# Approximate values from a learned model for real and hypothetical materials (not calculations)

We ran ML-RPBE on the (100) surface of TiBi (Fm-3m) and found that its adsorption energy of COOH by RPBE is -0.83 eV.